ML estimates for possibly hypothetical materials (not simulated directly)

When amorphous Ni78Al22 is calculated with ML-DFT-r2SCAN (remark: a learned potential made the glass), the density (d) is 7.7 g/cc. When SnMnO3 (R-3) is calculated with ML-DFT-r2SCAN, the electronic dielectric constant is 4.4. When Hf2InTe4 (I-42d) is calculated with ML-DFT-HSE06, the estimated band gap is 0.0 eV. We ran ML-DFT-r2SCAN on tungsten containing dissolved chromium at 550 kelvin and found that its grain-boundary segregation free energy ΔG_seg is -0.6 eV.